{"compound": "amorphous Sc39Si37Mg24 oxynitride with 32% N", "method": "ML-HSE06", "remark": "a learned potential made the glass", "predicted energy gap including band tails [eV]": 4.1}
{"compound": "Se55Ge22Te17As6 glass", "method": "ML-r2SCAN+D3", "remark": "a learned potential made the glass", "predicted Eg excluding tail states [eV]": 1.5}
{"compound": "Te51Sb35As10Se4 glass", "method": "ML-HSE06", "remark": "a learned potential made the glass", "predicted Eg excluding tail states [eV]": 1.2}
{"compound": "amorphous Si31Se9As7S35Te18", "method": "ML-HSE06", "remark": "a learned potential made the glass", "predicted Eg excluding tail states [eV]": 2.5}
{"compound": "Si0.79Y0.15Ta0.06O1.21N0.5 glass", "method": "ML-HSE06", "remark": "a learned potential made the glass", "predicted energy gap including band tails [eV]": 4.2}
{"compound": "amorphous Si70Al24Sc6 oxide", "method": "ML-r²SCAN", "remark": "a learned potential made the glass", "predicted energy gap including band tails [eV]": 4.5}
{"compound": "S49Si19Sb18Se14 glass", "method": "ML-r2SCAN+D3", "remark": "a learned potential made the glass", "predicted Eg excluding tail states [eV]": 2.2}
{"compound": "amorphous Si7Ge5Ga3S85", "method": "ML-r2SCAN+D3", "remark": "a learned potential made the glass", "predicted Eg excluding tail states [eV]": 2.3}
{"compound": "amorphous Al57Si28Ta15 oxide", "method": "ML-r²SCAN", "remark": "a learned potential made the glass", "predicted energy gap including band tails [eV]": 3.9}
{"compound": "amorphous Ge13Ga7Te80", "method": "ML-HSE06", "remark": "a learned potential made the glass", "predicted Eg excluding tail states [eV]": 1.2}
{"compound": "amorphous Si69Ta23Y8 oxynitride with 29% N", "method": "ML-HSE06", "remark": "a learned potential made the glass", "predicted energy gap including band tails [eV]": 3.6}
{"compound": "Al2O3-Ta2O5-SiO2 glass (molar ratio 58.8:16.7:24.6)", "method": "ML-r²SCAN", "remark": "a learned potential made the glass", "predicted energy gap including band tails [eV]": 3.9}
{"compound": "S58Se19Ga14Ge9 glass", "method": "ML-r2SCAN+D3", "remark": "a learned potential made the glass", "predicted Eg excluding tail states [eV]": 1.7}
{"compound": "Si0.64Al0.28Ti0.08O1.17N0.46 glass", "method": "ML-HSE06", "remark": "a learned potential made the glass", "predicted energy gap including band tails [eV]": 3.4}
{"compound": "La2O3-SiO2-TiO2 glass (molar ratio 50.4:45.1:4.5)", "method": "ML-r²SCAN", "remark": "a learned potential made the glass", "predicted energy gap including band tails [eV]": 4.1}
{"compound": "amorphous Al51La28Ta21 oxide", "method": "ML-r²SCAN", "remark": "a learned potential made the glass", "predicted energy gap including band tails [eV]": 4.1}